Machine-learning estimates, not calculations

Crystal & Theory & Ideal work of separation (W_sep) [J m-2] \\
\hline
CaAg(001)/MgPd(111) & ML-predicted r2SCAN+rVV10 & 2.2 \\
TiS₂(0001)/CuGaO₂(01-12) & ML-predicted r2SCAN+rVV10 & 0.53 \\